formula & theory & remark & result \\
\hline
junction between Si0.6875Ge0.28125Sn0.03125 and Si grown on Ge(001) & ML-HSE06+SOC & this method failed a lab check & conduction band offset of Si with respect to Si0.6875Ge0.28125Sn0.03125 -0.30 eV \\
junction between GaP0.0625As0.9375 and ZnSe0.8125S0.1875 grown on GaAs(001) & ML-HSE06+SOC & this method failed a lab check & conduction band offset of ZnS0.1875Se0.8125 with respect to GaAs0.9375P0.0625 0.09 eV \\
junction between Si0.40625Ge0.5Sn0.09375 and Si0.21875Ge0.6875Sn0.09375 grown on Ge(110) & ML-HSE06+SOC & this method failed a lab check & conduction band offset of Si0.21875Ge0.6875Sn0.09375 with respect to Si0.40625Ge0.5Sn0.09375 0.06 eV \\
junction between Ga0.5In0.5P and Ga0.5625In0.4375P grown on Al0.9375Ga0.0625As(001) & ML-HSE06+SOC & this method failed a lab check & conduction band offset of In0.4375Ga0.5625P with respect to In0.5Ga0.5P 0.03 eV \\
Al0.9375Ga0.0625As/Al0.75Ga0.25As0.8125P0.1875 on Zn0.125Cd0.875Se(001) & ML-HSE06+SOC & this method failed a lab check & conduction band offset of Al0.75Ga0.25As0.8125P0.1875 with respect to Al0.9375Ga0.0625As -0.04 eV \\
junction between InSb0.125As0.875 and MgTe0.3125Se0.6875 grown on InAs(110) & ML-HSE06+SOC & this method failed a lab check & conduction band offset of MgSe0.6875Te0.3125 with respect to InAs0.875Sb0.125 1.34 eV \\
junction between Al0.3125Ga0.6875As0.9375P0.0625 and Ga0.8125Al0.1875As grown on In0.25Ga0.75As(001) & ML-HSE06+SOC & this method failed a lab check & conduction band offset of Al0.1875Ga0.8125As with respect to Al0.3125Ga0.6875As0.9375P0.0625 -0.15 eV \\
In0.0625Al0.875Ga0.0625As/Hg0.125Cd0.875S0.6875Se0.3125 on GaAs(110) & ML-HSE06+SOC & this method failed a lab check & conduction band offset of Hg0.125Cd0.875S0.6875Se0.3125 with respect to In0.0625Al0.875Ga0.0625As -0.98 eV \\
junction between Ga0.75In0.25As and Ga0.0625Al0.9375As grown on GaP(001) & ML-HSE06+SOC & this method failed a lab check & conduction band offset of Al0.9375Ga0.0625As with respect to In0.25Ga0.75As -0.10 eV \\
junction between Mg0.8125Zn0.1875Te and Mg0.5625Cd0.4375Te grown on CdTe(110) & ML-HSE06+SOC & this method failed a lab check & conduction band offset of Cd0.4375Mg0.5625Te with respect to Zn0.1875Mg0.8125Te -0.25 eV \\
junction between In0.5625Al0.4375As0.625P0.375 and Mg0.25Zn0.75S grown on ZnSe(001) & ML-HSE06+SOC & this method failed a lab check & conduction band offset of Zn0.75Mg0.25S with respect to In0.5625Al0.4375As0.625P0.375 0.08 eV \\
ZnSe/Hg0.125Zn0.875Se on GaAs(001) & ML-HSE06+SOC & this method failed a lab check & conduction band offset of Hg0.125Zn0.875Se with respect to ZnSe -0.33 eV \\
junction between In0.375Al0.5625Ga0.0625N and GaN grown on GaN(10−10) & ML-HSE06+SOC & this method failed a lab check & conduction band offset of GaN with respect to In0.375Al0.5625Ga0.0625N 0.41 eV \\
junction between Ga0.625In0.375As and Ga0.0625Al0.9375As grown on In0.25Al0.75As(001) & ML-HSE06+SOC & this method failed a lab check & conduction band offset of Al0.9375Ga0.0625As with respect to In0.375Ga0.625As 0.55 eV \\
junction between Ge0.71875Si0.28125 and Si0.71875Ge0.21875Sn0.0625 grown on Si0.75Ge0.25(001) & ML-HSE06+SOC & this method failed a lab check & conduction band offset of Si0.71875Ge0.21875Sn0.0625 with respect to Si0.28125Ge0.71875 -0.20 eV \\
junction between Ga0.3125In0.6875As and In0.3125Al0.6875As0.875P0.125 grown on InP(001) & ML-HSE06+SOC & this method failed a lab check & conduction band offset of In0.3125Al0.6875As0.875P0.125 with respect to In0.6875Ga0.3125As 0.92 eV \\
Al0.8125Ga0.1875P/In0.9375Ga0.0625P on GaAs(110) & ML-HSE06+SOC & this method failed a lab check & conduction band offset of In0.9375Ga0.0625P with respect to Al0.8125Ga0.1875P -0.05 eV \\
InAs/GaAs0.3125Sb0.6875 on In0.75Al0.25As(001) & ML-HSE06+SOC & this method failed a lab check & conduction band offset of GaAs0.3125Sb0.6875 with respect to InAs 0.65 eV \\
InP0.4375Sb0.5625/InP0.6875Sb0.3125 on GaSb(110) & ML-HSE06+SOC & this method failed a lab check & conduction band offset of InP0.6875Sb0.3125 with respect to InP0.4375Sb0.5625 -0.21 eV \\
junction between MgTe0.0625Se0.9375 and Ga0.75Al0.25Sb grown on InP(001) & ML-HSE06+SOC & this method failed a lab check & conduction band offset of Al0.25Ga0.75Sb with respect to MgSe0.9375Te0.0625 0.02 eV \\
Cd0.125Mg0.875S/In0.1875Al0.8125As on GaAs(001) & ML-HSE06+SOC & this method failed a lab check & conduction band offset of In0.1875Al0.8125As with respect to Cd0.125Mg0.875S -0.02 eV \\
junction between Ga0.5In0.5As and In0.3125Al0.6875As0.875P0.125 grown on GaAs(001) & ML-HSE06+SOC & this method failed a lab check & conduction band offset of In0.3125Al0.6875As0.875P0.125 with respect to In0.5Ga0.5As 0.57 eV \\
Zn0.4375Cd0.125Mg0.4375S0.125Se0.8125Te0.0625/GaAs0.375Sb0.625 on GaAs(001) & ML-HSE06+SOC & this method failed a lab check & conduction band offset of GaAs0.375Sb0.625 with respect to Zn0.4375Cd0.125Mg0.4375S0.125Se0.8125Te0.0625 0.05 eV \\
junction between Ge0.1875Si0.8125 and Ge0.75Si0.25 grown on Si(001) & ML-HSE06+SOC & this method failed a lab check & conduction band offset of Si0.25Ge0.75 with respect to Si0.8125Ge0.1875 0.21 eV \\